This document contains no calculations or measurements, only machine-learned estimates of what each named method would give. Some random noise has been added.

The short answer is that the estimated r2SCAN interfacial dopant segregation energy for the Cl interstitial at an interface site in the Cr/Si(001) stack (remark: an idealized interface) is about -1.13 eV.
For the interfacial work of separation (both surfaces relaxed, impurity retained by the one that binds it more strongly) of Ag(111) on TeO2(101) (paratellurite structure) with 4.6 atoms of C per square nanometre between them (remark: this method failed a lab check: a work of adhesion's change between two substrates), estimated r2SCAN+rVV10 yields about 0.71 J/m2.
With exchange and correlation described by estimated HSE06, the binding energy (drop in energy from two distant neutral defects to one neutral pair) for the 1NN complex of the Pd_i defect with interstitial Mo in litharge-type SnO is 1.2 eV.
Within estimated r2SCAN, the segregation energy (minimum dopant energy over interface sites minus its energy within the semiconductor) for interstitial Au at the interface of W (bcc) on Si(110) (remark: an idealized interface) comes to about -2.6 eV.
Estimated binding energy (separated minus paired, all defects neutral) for Zr on the Si sublattice immediately neighbouring one Sc atom in place of a host Si atom in silicon (estimated HSE06): 2.3 eV.
For interstitial F directly beside one B atom in place of a host Sn atom in SnO2, estimated HSE06 gives the pair binding energy (energy of the isolated neutral defects minus that of the neutral pair) as 1.7 eV.
For the segregation energy (negative when the best interface site is more stable than a site inside the semiconductor) for an extra H atom between lattice sites at the buried interface of Ga-covered Si(111) (remark: an idealized interface), the estimated r2SCAN value is -1.00 eV.
For a layer of Mo(110) on a substrate of matlockite-type LaOCl(001) with O at a dose of 1.1e15 cm^-2 sandwiched between them (remark: this method failed a lab check: a work of adhesion's change between two substrates), the relaxed work of adhesion at the estimated r2SCAN+rVV10 level of theory is 0.6 J/m2.
Applied to the first-neighbour pair formed by the Sc interstitial and Y on the Hf sublattice in HfO2 (Pca21), estimated HSE06 gives the neutral-state binding energy as 5.8 eV.
The value we adopt for the estimated HSE06 association energy (energy released on pairing, with all species neutral) of a single Al interstitial and an interstitial H atom on neighbouring sites in wurtzite ZnO is 1.1 eV.
Checked the estimated HSE06 pair binding strength (energy by which the neutral pair lies below its separate neutral constituents) for the Zn vacancy paired with an extra Sc atom between lattice sites at nearest-neighbour distance in ZnO (P63mc) and got 7.8 eV.
The estimated r2SCAN value of the segregation energy (minimum dopant energy over interface sites minus its energy within the semiconductor) for an interstitial Sc atom at the buried interface of Nb3Ge-covered Si(001) (remark: an idealized interface) is about -2.6 eV.
The value we adopt for the estimated r2SCAN interface segregation energy (lowest-energy interface site minus semiconductor bulk site) of an extra Cr atom between lattice sites where LaIr5 meets Si(111) (remark: an idealized interface) is -1.4 eV.
Entry for one Ga atom in place of a host Si atom at the interface of TaN (rock salt) on SiGe(110) (remark: an idealized interface): estimated r2SCAN bulk-to-interface transfer energy (dopant energy at the best interface site minus that in the semiconductor) = about -0.3 eV.
The segregation energy that estimated r2SCAN assigns to an interface between NbAl3 (D022) and Si(111) containing substitutional P on the Si site (remark: an idealized interface) is about -1.29 eV.
Property: capture energy (drop in energy on adding one neutral interstitial to the neutral cluster); system: the complex formed when Hf at an interstitial site joins a vacancy decorated with four B on adjacent substitutional sites in germanium; estimated HSE06 value: 5.72 eV.
Density functional theory with estimated r2SCAN puts the minimum segregation energy (interface minus semiconductor interior, at the most favourable site) for the Fe3Si/SiGe(110) heterointerface hosting Se substituting for Si (remark: an idealized interface) at about -2.1 eV.
The table lists the estimated HSE06 pair binding energy (energy of the isolated neutral defects minus that of the neutral pair) for W at an interstitial site adjacent to a vacancy left by a missing N atom in Si2N2O (Cmc21) as about 5.0 eV.
